# ML estimates for known or invented materials (not first-principles results)

P-6m2 GaSe(0001) on P-3m1 TiS2(0001) / ML-r²SCAN+rVV10 with HSE06 band edges / band offset VBM(GaSe) − VBM(TiS2): 0.27 eV
MoSe2(0001) with a Sb2S3(100) overlayer / ML-r²SCAN+rVV10 with HSE06 band edges / band offset VBM(Sb2S3) − VBM(MoSe2): -0.41 eV
R-3c LaAlO3(11-20) on F-43m CdS(111)B, fit 2 / ML-r²SCAN+rVV10 with HSE06 band edges / band offset VBM(LaAlO3) − VBM(CdS): -1.23 eV
GaP(110) with a NaI(110) overlayer / ML-r²SCAN+rVV10 with HSE06 band edges / band offset VBM(NaI) − VBM(GaP): -1.33 eV
I41/a CaWO4(001) on F-43m BeSe(110) / ML-r²SCAN+rVV10 with HSE06 band edges / band offset VBM(CaWO4) − VBM(BeSe): -3.51 eV
AlGa3N4(010) [wurtzite (11-20)] with a TiO2(100) [P42/mnm] overlayer / ML-r²SCAN+rVV10 with HSE06 band edges / band offset VBM(TiO2) − VBM(AlGa3N4): -0.86 eV
SrMg2As2(0001) with a Cu2HgSiSe4(010) overlayer, fit 2 / ML-r²SCAN+rVV10 with HSE06 band edges / band offset VBM(Cu2HgSiSe4) − VBM(SrMg2As2): -0.69 eV
Bi2Te2S(0001) with a rhombohedral InSe(0001) overlayer / ML-r²SCAN+rVV10 with HSE06 band edges / band offset VBM(InSe) − VBM(Bi2Te2S): -0.23 eV
CdP2(100) with a CdCN2(01-12) overlayer / ML-r²SCAN+rVV10 with HSE06 band edges / band offset VBM(CdCN2) − VBM(CdP2): -0.84 eV
PdP2O6(210) with a Li3Sb(111) overlayer / ML-r²SCAN+rVV10 with HSE06 band edges / band offset VBM(Li3Sb) − VBM(PdP2O6): 2.10 eV
Fm-3m BaF2(110) on Pca21 CoAsS(010) / ML-r²SCAN+rVV10 with HSE06 band edges / band offset VBM(BaF2) − VBM(CoAsS): -2.44 eV
Pmc21 ScAlN2(100) [wurtzite (11-20)] on P4/nmm LaCuOSe(100) / ML-r²SCAN+rVV10 with HSE06 band edges / band offset VBM(ScAlN2) − VBM(LaCuOSe): -0.67 eV